monolayer SnO on RhTe2 | ML-r²SCAN+rVV10 with HSE06 band edges (remark: this method failed a lab check) | electron barrier height: 2.22 eV